| crystal | symmetry | case | functional | remark | result |
|---|---|---|---|---|---|
| monoclinic Bi3RhSr3 | C2/m | - | ML-r2SCAN+rVV10 | - | estimated band gap 0.00 eV |
| melt-quenched amorphous Ga-S-Se (31 at.% S and 23 at.% Se, balance Ga) | - | - | ML-r2SCAN+rVV10 | a learned potential made the glass | formation energy -0.64 eV/atom |
| melt-quenched amorphous Si32.7Al4.9O41.8N20.6 | - | - | ML-r2SCAN+rVV10 | a learned potential made the glass | Young's modulus 131 GPa |
| 1L-TiS3 supported on Co(10-10) | - | - | ML-r2SCAN+rVV10 with HSE06 band edges | this method failed a lab check | electron barrier 0.14 eV |
| GaP0.3125As0.6875/Ga0.3125Al0.6875As heterostructure, coherently strained to (001)-oriented GaAs | - | - | ML-HSE06 + spin-orbit coupling | this method failed a lab check | electron barrier from the first layer into the second 0.08 eV |
| Mg2NiAu | P4/mmm | neutral Ni vacancy, Ni-rich | ML-r²SCAN | - | defect formation energy 0.31 eV |
| monoclinic BiGaBa2O | P21/m | - | ML-r2SCAN+rVV10 | without LO-TO splitting | top optical phonon 488 cm⁻¹ |
| orthorhombic Ta2SnCoO8 | Immm | - | ML-PBEsol+U | without LO-TO splitting | top optical phonon 851 cm⁻¹ |
| amorphous Zr35Hf34Al31 oxide | - | - | ML-r2SCAN+rVV10 | a learned potential made the glass | density 6.41 g/cm³ |
| SrZnF4(112) [I41/a] on RbBr(110) [Fm-3m] | - | - | ML-r2SCAN+rVV10 | this method failed a lab check | work of separation 0.54 J/m² |
| monoclinic Co2CaSb2O8 | C2/m | - | ML-r2SCAN+U | - | estimated band gap 1.80 eV |
| monoclinic InHg2CuSe4 | Cm | H in an interstitial position | an ML model of the study of a defect (r2SCAN+rVV10, against HSE06's band edges) | further charges may be stable | defect's formation energy in mid-gap, under the growth that favours it 0.94 eV |
| 2L-LuSbS4 | - | - | ML-r2SCAN+rVV10 | this method failed a lab check | work of separation 0.255 J/m² |
| CdSnAsP | Cc | In on Cd's site | ML-HSE06 | further charges may be stable | transition level above valence band (+1/0) 0.72 eV |
| Rb2RuBr4F2 | C2/m | - | ML-r2SCAN+rVV10 | - | shear modulus 8.1 GPa |
| 1L-GaTe supported on PdTe2 | - | - | ML-r2SCAN+rVV10 with HSE06 band edges | this method failed a lab check | electron barrier 1.03 eV |